Approximate values: calculated results with some random noise added.

The activation energy for diffusion obtained with approximate r2SCAN meta-GGA for v_Ir-mediated Al_Ir diffusion in Ir (iridium) is about 4.15 eV.
The approximate r2SCAN meta-GGA data give the dopant segregation energy (interface minus Si bulk) for substitutional Ga on Ge or Si sites at the Ge/Si(001) interface (0.84×10¹⁴ atoms/cm²) as -0.47 eV.
Within the approximate HSE06 hybrid DFT approximation, the relative energy (Ga site in bulk-like GaAs vs. main interface site) for Cd replacing Ga or In at the interface of In₀.₅Ga₀.₅P grown on GaAs(001) (1.56×10¹⁴ atoms/cm²) takes the value about 0.1 eV.
Approximate r2SCAN+rVV10 with HSE06 band edges valence band step from CaZn₂As₂ to Si₃N₄ for the Si₃N₄(101̄0) [P31c]/CaZn₂As₂(101̄1) [P3̄m1] interface: about -2.78 eV.
Our approximate HSE06 hybrid DFT estimate of the binding energy ((Ca_Ga-N_O)⁻ from Ca_Ga⁻ + N_O⁰, > 0 is attractive) for Ca on Ga's site next to N on O's site in beta-Ga2O3 (C2/m) is about -0.46 eV.
We report the approximate HSE06 hybrid DFT binding energy (neutral defects, > 0 is attractive) for Al on Si's site next to Si on Hf's site in HfSiO4 (I41/amd) (remark: Al_Si–Si_Hf can rearrange into a lower defect) as 1.0 eV.
Method: approximate HSE06 hybrid DFT; property: double donor level (2+/+) above Ev; structure: the Fe-vacancy pair (FeGa–VN) in GaN (gallium(III) nitride); value: 0.6 eV.
We consider TiCu on SiGe(100) (remark: this method failed its lab check), for which the approximate r2SCAN with HSE06 band edges p-type barrier height is 0.6 eV.
Estimated segregation energy normalized by the number of defects for a Σ7(123) grain boundary in Cu with S at interstitial site 3 and C substituted at the tight site in a 2-fold supercell (approximate r2SCAN (Ansatz, on a learned potential's structure, grain ang: 14, mesh ang: 32, relaxed ang: 10)): -0.50 eV.
